# ML estimates for real and hypothetical materials (not calculations)

We ran ML-r2SCAN+rVV10 on NaMo3O9 (P6/mmm) and found that its K0 is 204 GPa.
When Fe₂SiGeO₆ (Pnma) is calculated with ML-r2SCAN+U, the K0 is 124 GPa.
We ran ML-r2SCAN on barium lanthanum osmium oxide (Ba₂LaOsO₆) (Fm3̄m) and found that its K0 is 138 GPa.
When VZnCu₄SiGe (Cm) is calculated with ML-r2SCAN, the K0 is 137 GPa.
When SbTa₄H₂O (P4/nmm) is calculated with ML-r2SCAN, the K0 is 115 GPa.
We ran ML-r2SCAN+rVV10 on Mg₂LaSbO₆ (R3) and found that its K0 is 146 GPa.
We ran ML-r2SCAN on intermetallic PbSrNi₁₀ (Pmmm) and found that its K0 is 137 GPa.
When Mg2In2S5 (P-3m1) is calculated with ML-r2SCAN+rVV10, the K0 is 41 GPa.